Estimated by a model fitted to DFT

compound & theory & remark & ideal work of separation (W$_{sep}$) [J m-2] \\
\hline
Tl(0001) on top of Cu$_{2}$CdSiTe$_{4}$(001) & ML-predicted r²SCAN+rVV10 & this method failed a lab check: work of separation & 0.57 \\